ML-r2SCAN+rVV10 predicts that the NpB₆O₁₂(21-31) surface (#148) has an ionization potential of 7.4 eV.

ML-DFT-r2SCAN predicts that a-Al₀.₅Si₀.₄₁Mg₀.₀₉O₁.₆₆ (remark: a learned potential made the glass) has an estimated gap with tail states of 4.4 eV.

ML-DFT-r2SCAN predicts that the (20-21) surface of Ti8Mn4Si2AsP9 (P-6m2) has a surface energy of 1.5 J/m².

ML-r2SCAN+rVV10 with HSE06 band edges predicts that the cubic ZnSe(111)A/tetragonal NbO₂(100) heterointerface has a valence offset (film less substrate) of -0.4 eV.

ML-r2SCAN+rVV10 gives amorphous Ga41Zn34In12W13 oxide (remark: a learned potential made the glass) a formation energy of -1.9 eV/atom.

ML-DFT-r2SCAN predicts that GeTe₂O₈ (#12) has an electronic permittivity of 3.9.

ML-DFT-r2SCAN gives Cs2Hg2CdSe3S (C2/m) a mean electron effective mass of 0.3 electron masses.

ML-r2SCAN+rVV10 gives MgSiSe₃ (#11) a mean electron effective mass of 0.4 electron masses.

ML-DFT-r2SCAN gives Nb₃InHg₂Na₂O₁₂ (#9) a formation energy of -2.2 eV per atom.

ML-DFT-HSE06 gives ReSnF₆ (#225) an estimated band gap of 3.9 eV.

ML-HSE06 on a learned potential's paths predicts that oxygen vacancy migration in Ni₃Sr₂O₅ (#65) (ion charge: -2, path: the easiest) has a migration barrier of 1.0 eV.

ML-r2SCAN+rVV10 gives amorphous Al43Zr34Hf15Ta8 oxynitride with 50% N (remark: a learned potential made the glass) a formation energy of -2.4 eV/atom.

ML-DFT-r2SCAN predicts that Mg₂Y₂B₂N₅Cl (#166) has a hole mass of 1.6 m_e.

ML-r2SCAN, from the Fermi surface predicts that La₆Ge₉Pt₂Rh (#69) has a mean plasma frequency of 2.2 eV.

ML-r2SCAN+rVV10 gives a-As₂₁P₆Se₇₃ (remark: a learned potential made the glass) a formation energy of 0.0 eV/atom.

ML-DFT-r2SCAN gives In₂Y₂La (#127) a bulk modulus of 54 GPa.

ML-r2SCAN and r2SCAN+rVV10 predicts that SnN2S2 (C2/m) has an electronic permittivity of 4.6.

ML-DFT-r2SCAN predicts that Al₇SnSb₈Ru₁₆ (#160) has a plasma frequency of 3.6 eV.

ML-r2SCAN with HSE06 band edges gives ZrIr₂/ZnTe(001) (remark: this method failed a lab check) an electron barrier of 1.2 eV.

ML-HSE06 on a learned potential's paths gives Cu migration by the vacancy mechanism in Bi3CuO5 (P21/m) (charge: 2, path: the easiest) a migration barrier of 1.3 eV.

ML-DFT-r2SCAN predicts that In and Ag on each other's sites in SrAg2In (P63/mmc) (charge: 0) has an energy to exchange two nearby atoms of 0.4 eV.

ML-r2SCAN+rVV10 gives amorphous Mo60P40 oxynitride with 31% N (remark: a learned potential made the glass) a formation energy of -1.9 eV/atom.

ML-r2SCAN and r2SCAN+rVV10 gives ZrMgSe₃ (#70) a static dielectric constant of 27.

ML-r2SCAN with HSE06 band edges predicts that Li on Zn's site in MgZn7O8 (Cm) (in the growth that favours it most) (remark: further charges may be stable) has a formation energy with Fermi level in mid gap of 0.8 eV.